Approximate values from a learned model for possibly hypothetical materials.

ML-r²SCAN+U gives Sm<sub>3</sub>FeO<sub>6</sub> (P-3) a CBM effective mass of 23.7 m_e. ML-r2SCAN predicts that Cs3Sr2BiO6 (C2/m) has a CBM effective mass of 0.54 m_e. ML-r2SCAN predicts that Li<sub>4</sub>Cr<sub>2</sub>Cd<sub>2</sub>Si<sub>13</sub>Ir<sub>4</sub>S<sub>4</sub> (P2/m) has a CBM effective mass of 0.72 m_e. ML-r2SCAN gives CuMg<sub>2</sub>ScO<sub>4</sub> (P-3m1) a CBM effective mass of 1.07 m_e. ML-r2SCAN gives NH4CsF2 (Pnma) a CBM effective mass of 0.49 m_e. ML-r2SCAN gives SrCaTh<sub>4</sub>Po<sub>4</sub>P<sub>36</sub>Os<sub>12</sub> (R3m) a CBM effective mass of 0.55 m_e. ML-r2SCAN gives Y<sub>3</sub>V<sub>2</sub>As<sub>3</sub>O<sub>17</sub> (I4<sub>1</sub>/amd) a CBM effective mass of 3.9 m_e. ML-r2SCAN gives Ca<sub>2</sub>AsN<sub>3</sub> (Cmc2<sub>1</sub>) a CBM effective mass of 0.47 m_e. ML-r2SCAN predicts that NaCaF3 (R3c) has a CBM effective mass of 0.57 m_e. ML-r²SCAN+U predicts that HgNiF<sub>4</sub> (Cmc2<sub>1</sub>) has a CBM effective mass of 0.49 m_e. ML-r2SCAN predicts that Li<sub>3</sub>Co<sub>3</sub>Ag<sub>2</sub>Rh<sub>2</sub>S<sub>10</sub> (Cm) has a CBM effective mass of 1.00 m_e. ML-r2SCAN gives Na2BiS3 (P-1) a CBM effective mass of 0.73 m_e. ML-r2SCAN gives MgAlB<sub>3</sub>O<sub>7</sub> (Cmme) a CBM effective mass of 0.68 m_e. ML-r²SCAN+rVV10 predicts that RbBaInP<sub>2</sub> (C2/m) has a CBM effective mass of 0.244 m_e. ML-r²SCAN+U gives Ba<sub>4</sub>Sn<sub>3</sub>PbO<sub>12</sub> (I4/mmm) a CBM effective mass of 0.237 m_e. ML-r²SCAN+rVV10 predicts that Ba<sub>2</sub>ZnHf<sub>2</sub>O<sub>7</sub> (C2/c) has a CBM effective mass of 0.79 m_e.